crystal	symmetry	system	theory	remark	result
Cr₃P₂(113̄) surface	No. 62	-	an ML model of the study of adsorption in HSE06 (starting from r2SCAN's structures)	-	HSE06 ΔE_ads(Cl) -1.56 eV
ZrVSi/diamond(110) interface	-	-	ML-r2SCAN with HSE06 band edges	this method failed a lab check	electron injection barrier 4.30 eV
LiRb4F5	I4/m	-	ML-r²SCAN	-	CBM effective mass 0.52 m_0
spinel Sc₂MgTe₄	-	-	ML-r2SCAN+rVV10	without LO-TO splitting	maximum zone-center phonon frequency (no LO-TO splitting) 279 1/cm
Cd₃CoCr₈S₁₆	No. 186	neutral vacant Cr site (VCr), under chromium-rich conditions	ML-r2SCAN+rVV10	-	formation enthalpy 4.74 eV
cubic RuAl(110) on a tetragonal GeO₂(100) substrate	-	-	ML-r2SCAN+rVV10	this method failed a lab check	work of separation 1.92 J/m2
wurtzite-derived Zn₃MoN₄	-	Zn diffusion via vacancies, ion charge: 2, path: the easiest	ML-HSE06 on a learned potential's paths	-	migration barrier 1.22 eV
Ba₂ZnWO₆	No. 166	-	ML-r2SCAN+rVV10	-	modulus of rigidity (G) 54 GPa
orthorhombic AlGaN₂(010) [wurtzite (10-10)]/cubic BP(111)B, lattice match 2	-	-	ML-r2SCAN+rVV10 with HSE06 band edges	-	VBM of the film relative to the substrate -2.27 eV
Ta₃In	No. 225	In/Ta site exchange, charge: 0	ML-r²SCAN	-	ΔE for site exchange of a nearby atom pair 0.62 eV
Y₂Pb₂O₇(001) surface	No. 96	from the bulk band edges	ML-r²SCAN	-	ionization potential 6.14 eV
C8H24Ge4MnN2S10	I-4	-	ML-r2SCAN+rVV10	-	E_form -0.28 eV/atom